Output of a DFT surrogate.

With ML-r2SCAN+rVV10, we obtain for a-(P2O5)0.379(SnO2)0.621 (remark: a learned potential made the glass) a Young's modulus of 68 GPa.
Calculations on Bi60In12Ge28 amorphous alloy (at.%) with ML-r2SCAN+rVV10 (remark: a learned potential made the glass) yield a Young's modulus of 33.4 GPa.
With ML-r2SCAN+rVV10, we obtain for a-Si0.64B0.29Al0.07O0.711N0.74 (remark: a learned potential made the glass) a Young's modulus of 137 GPa.
With ML-r2SCAN+rVV10, we obtain for a-Hf50Ga21Sb18S11 (at.%) (remark: a learned potential made the glass) a Young's modulus of 96 GPa.